# Properties predicted by machine learning for possibly hypothetical materials (not first-principles results)

Q: What does ML-DFT-r2SCAN give for the a-ZrO2–Mn3Ir interface, with 2 interfacial O atoms per nm² (remark: a learned potential made the glass; this method failed a lab check)?
A: The effective workfunction Φ_eff is 4.4 eV.